A fitted model's guesses for possibly hypothetical materials

largely disordered Tl3Ni on amorphous ZrO2 with 2 O/nm² between them | ML-r2SCAN (remark: a learned potential made the glass; this method failed a lab check) | effective work function 4.3 eV
HfO₂–RhMg interface | ML-r2SCAN (remark: a learned potential made the glass; this method failed a lab check) | effective work function 3.6 eV
Rh3Fe on amorphous Al2O3 | ML-r2SCAN (remark: a learned potential made the glass; this method failed a lab check) | effective work function 4.8 eV
SiO₂–Bi₃Ni interface | ML-r2SCAN (remark: a learned potential made the glass; this method failed a lab check) | effective work function 4.1 eV
ZrO₂–crystalline PdRe interface, interfacial oxygen 7 nm⁻² | ML-r2SCAN (remark: a learned potential made the glass; this method failed a lab check) | effective work function 5.5 eV
TiSc on amorphous SiO2 | ML-r2SCAN (remark: a learned potential made the glass; this method failed a lab check) | effective work function 3.3 eV
HfSiO₄–crystalline AlVN₂ interface | ML-r2SCAN (remark: a learned potential made the glass; this method failed a lab check) | effective work function 4.0 eV
SiO₂–Bi₃Tl interface | ML-r2SCAN (remark: a learned potential made the glass; this method failed a lab check) | effective work function 3.9 eV
SiO₂–La₃Ni interface | ML-r2SCAN (remark: a learned potential made the glass; this method failed a lab check) | effective work function 3.1 eV
ZrO₂–LaNi interface | ML-r2SCAN (remark: a learned potential made the glass; this method failed a lab check) | effective work function 3.6 eV
SiO₂–Ag₃Pt interface | ML-r2SCAN (remark: a learned potential made the glass; this method failed a lab check) | effective work function 4.0 eV
HfSiO₄–W₃Cu interface | ML-r2SCAN (remark: a learned potential made the glass; this method failed a lab check) | effective work function 4.2 eV
Y3Ca on amorphous SiO2 | ML-r2SCAN (remark: a learned potential made the glass; this method failed a lab check) | effective work function 3.0 eV
ZrO₂–Hf₃La interface, interfacial oxygen 7 nm⁻² | ML-r2SCAN (remark: a learned potential made the glass; this method failed a lab check) | effective work function 3.5 eV
ZrO₂–Si₃Mo interface | ML-r2SCAN (remark: a learned potential made the glass; this method failed a lab check) | effective work function 3.9 eV
crystalline Mg3Be on amorphous ZrO2 with 4.5 O/nm² between them | ML-r2SCAN (remark: a learned potential made the glass; this method failed a lab check) | effective work function 3.4 eV